Estimated by a model fitted to DFT

orthorhombic NiFe₂O₄(100) [spinel (110)] with a rhombohedral Ba₃W₂O₉(011̄2) overlayer; ML-estimated r²SCAN+rVV10; work of separation W_sep: 0.73 J/m²
hexagonal TaB₂(101̄1) with a cubic LaPd₃(100) overlayer; ML-estimated r²SCAN+rVV10; work of separation W_sep: 3.25 J/m²
tetragonal Bi₂O₂Te(103) with a NaTl-type LiGa(110) overlayer; ML-estimated r²SCAN+rVV10 (remark: this method failed a lab check: work of separation); work of separation W_sep: 1.16 J/m²
tetragonal SnO₂(110) with a cubic YMg(110) overlayer; ML-estimated r²SCAN+rVV10 (remark: this method failed a lab check: work of separation); work of separation W_sep: 3.47 J/m²
cubic BeS(100) with a monoclinic TaAs₂(201̄) overlayer; ML-estimated r²SCAN+rVV10 (remark: this method failed a lab check: work of separation); work of separation W_sep: 0.78 J/m²
B2 ErMg(111) with a monoclinic Ta₂Te₃(201̄) overlayer; ML-estimated r²SCAN+rVV10; work of separation W_sep: 1.73 J/m²
tetragonal Ca₂ZnN₂(001) with a cubic ScSb(100) overlayer; ML-estimated r²SCAN+rVV10 (remark: this method failed a lab check: work of separation); work of separation W_sep: 0.72 J/m²
B₂₇-TiB(210) with a trigonal Sc₂C(011̄1) overlayer; ML-estimated r²SCAN+rVV10; work of separation W_sep: 3.1 J/m²
orthorhombic BaCu₂Se₂(001) with a hexagonal MoSe₂(0001) overlayer; ML-estimated r²SCAN+rVV10; work of separation W_sep: 0.38 J/m²
Sr(111) on TaC(110) (rock salt structure); ML-estimated r²SCAN+rVV10 (remark: this method has passed no lab check, and failed one on pairs that react); work of separation W_sep: 2.77 J/m²
cubic SrTiO₃(100) with an orthorhombic Pb₂OClF(010) overlayer; ML-estimated r²SCAN+rVV10; work of separation W_sep: 0.42 J/m²
Au(111)/rhombohedral MoB2-structured MoB₂(011̄2) interface; ML-estimated r²SCAN+rVV10 (remark: this method has passed no lab check, and failed one on pairs that react); work of separation W_sep: 2.83 J/m²